Estimates, from a fitted model

Columns: ML-estimated Poisson's ratio; ML-estimated thermal conductivity κ [W/(cm K)]
BaFe2As1.55P0.45: 0.25 0.025
Al2BaO7Yb2 (#139): 0.25 0.040
Ir2N2O (#36): 0.31 0.25
Ti0.85Ce0.15O2: 0.31 0.034
Cr6DySi6 (#191): 0.17 0.057
Sn4Tl: 0.40 0.26
LiO8W3Yb: 0.30 0.044
BaGa2O7Sm2: 0.27 0.026
Ti0.5Nb0.5C (Fm-3m): 0.20 0.42
HfNbCN: 0.22 0.37
Ba0.92Ni4Sb10.31Sn1.69: 0.26 0.11
Ge0.92Sn0.08Sb2Te4: 0.25 0.0070
Gd3Cr5S12: 0.26 0.018
OW2: 0.34 0.18
Ba0.92Ni4Sb9.3Sn2.7: 0.27 0.13
BCuN4Zr4: 0.26 0.18
SrCr2: 0.29 0.047